# Predictions of a model fitted to DFT for materials that may not exist

When YCu2 on an InAlP2(110) substrate is calculated with ML-DFT-r2SCAN, the energy per unit interface area is -0.86 J/m2.
When a-Hf0.8Al0.2O1.38N0.35/gallium nitride is calculated with ML-r²SCAN with hybrid band edges (remark: a learned potential made the glass; this method failed a lab check), the barrier height for electrons going from GaN to Hf0.8Al0.2O1.38N0.35 is 1.45 eV.
We ran ML-r²SCAN with HSE06 band edges on a C antisite on the S site in Ga4C2TeS [I-4] (remark: further charges may be stable) and found that its acceptor level (0/-) above E_v is 0.15 eV.
We ran ML-r²SCAN with HSE06's shift on B2O3-Y2O3-SiO2-La2O3 glass (molar ratio 29.1:24.4:42.5:3.9) (remark: a learned potential made the glass; this method failed a lab check) and found that its estimated Tauc band gap is 6.52 eV.